Machine-learning estimates, not calculations

{"compound": "P63/mmc BaAgSb(11-20) on R-3c AlF3(0001)", "method": "surrogate r2SCAN+rVV10", "work per unit area to separate the interface into two free surfaces [J/m2]": 0.85}
{"compound": "tetragonal WSi2(001)/tetragonal Ti5Si4(001) stack", "method": "surrogate r2SCAN+rVV10", "work per unit area to separate the interface into two free surfaces [J/m2]": 3.87}
{"compound": "P42/mnm IrO2(100) on Fddd TiGe2(010)", "method": "surrogate r2SCAN+rVV10", "work per unit area to separate the interface into two free surfaces [J/m2]": 3.78}
{"compound": "Pm-3m SrMg(110) on Fddd TiSi2(010)", "method": "surrogate r2SCAN+rVV10", "work per unit area to separate the interface into two free surfaces [J/m2]": 1.81}
{"compound": "P63/mmc Co(0001) on Im-3m Na(100)", "method": "surrogate r2SCAN+rVV10", "work per unit area to separate the interface into two free surfaces [J/m2]": 1.33}
{"compound": "cubic SrCl2(110)/tetragonal LaOF(100) stack", "method": "surrogate r2SCAN+rVV10", "work per unit area to separate the interface into two free surfaces [J/m2]": 0.74}
{"compound": "tetragonal TiAl(001)/tetragonal AgAlS2(101) stack", "method": "surrogate r2SCAN+rVV10", "remark": "this method failed a lab check: work of separation", "work per unit area to separate the interface into two free surfaces [J/m2]": 3.05}
{"compound": "cementite-type Cr3C(011)/cubic PdCu3(100) stack", "method": "surrogate r2SCAN+rVV10", "work per unit area to separate the interface into two free surfaces [J/m2]": 3.96}
{"compound": "L21 Co2FeAl(111)/rock-salt LiF(100) stack", "method": "surrogate r2SCAN+rVV10", "remark": "this method failed a lab check: work of separation", "work per unit area to separate the interface into two free surfaces [J/m2]": 0.33}